Estimates, from a fitted model

# ML-estimated mean atomic volume [Å³]; ML-estimated formation enthalpy [eV/atom]; ML-estimated thermal conductivity [W/m·K]; ML-estimated bulk modulus B [GPa]; ML-estimated Debye characteristic temperature [kelvin]
Ta<sub>11</sub>Sm<sub>4</sub>O<sub>30</sub> 12.50, -3.32, 2.42, 175, 410
Lu<sub>2</sub>TlRuO<sub>6</sub> 12.83, -2.46, 2.44, 154, 320
V<sub>2</sub>ZnCsHClO<sub>7</sub> 16.07, -2.06, 1.28, 33.6, 290
Ga<sub>4</sub>Nd<sub>4</sub>Sr<sub>6</sub>Se<sub>3</sub>N<sub>10</sub> 18.57, -1.29, 2.45, 85, 330
FeLa<sub>3</sub>F<sub>3</sub> 21.0, -2.54, 1.68, 62, 250
Na<sub>2</sub>PO<sub>3</sub>F 12.81, -2.68, 1.87, 47.7, 450
Ni4P3 12.11, -0.51, 17.4, 170, 440
CaTiB<sub>2</sub>O<sub>6</sub> (space group R-3) 10.35, -3.06, 8.1, 120, 640
Rb<sub>2</sub>P<sub>2</sub>S<sub>7</sub> 27.5, -0.77, 1.16, 12.5, 180
Mo<sub>5</sub>SiP<sub>2</sub> (space group I4/mcm) 14.12, -0.49, 15.2, 251, 460
YbB 16.44, -0.47, 15.0, 91, 280
Ge<sub>6</sub>H<sub>8</sub>SO<sub>4</sub> 14.12, -0.63, 2.27, 19.6, 260
MoSe1.86Te0.14 20.4, -0.74, 17.1, 48.6, 250
Ge2H2S3 (space group R-3) 20.2, -0.23, 1.98, 12.5, 210
W<sub>2</sub>PrKO<sub>8</sub> 13.96, -2.70, 2.54, 95, 310
Ba2LaTaCu0.4Ni1.6O8 (space group P4/mmm) 13.29, -2.78, 2.24, 123, 380
NiYb 18.94, -0.34, 24.2, 76, 200
ZnRb<sub>2</sub>Ge 37.4, -0.19, 1.13, 15.2, 150
Cd<sub>3</sub>VPr<sub>3</sub> 26.3, -0.23, 3.38, 49.7, 180
TlWBr6 31.9, -0.69, 0.66, 12.5, 110
Re<sub>3</sub>Tl<sub>2</sub>Se<sub>4</sub>I<sub>3</sub> 29.1, -0.41, 0.93, 23.6, 120
YbH<sub>4</sub>Br<sub>3</sub>O<sub>11</sub> (space group P-1) 12.90, -0.76, 1.62, 26.7, 260
O3Br8 27.1, -0.09, 1.03, 9.3, 130
K<sub>5</sub>Si<sub>4</sub>Cl<sub>21</sub> 28.2, -1.78, 0.80, 11.4, 190
ZnP<sub>2</sub>H<sub>16</sub>C<sub>5</sub>F<sub>2</sub>O<sub>9</sub> 9.16, -1.11, 1.09, 19.7, 340
Cd<sub>2</sub>Se<sub>3</sub>O<sub>12</sub> 14.39, -0.92, 3.38, 38.8, 280
CuAl<sub>2</sub>SrO<sub>5</sub> (space group Pnma) 11.58, -2.84, 3.69, 127, 540
H<sub>12</sub>In<sub>4</sub>BN 13.08, 0.02, 1.59, 17.7, 220
Zn2GeS4 (space group Pnma) 21.2, -0.78, 3.02, 53, 320
FeAlTmO<sub>4</sub> 11.10, -3.09, 3.62, 170, 510
PdBr<sub>4</sub> 28.5, -0.26, 1.69, 14.6, 130
YbKSiO<sub>3</sub>F<sub>2</sub> 13.92, -3.50, 3.16, 74, 390